| formula | space group | method | predicted VBM–CBM gap [eV] |
|---|---|---|---|
| Sr2AlGeRu2O10 | P-1 | ML-DFT-r2SCAN | 0.3 |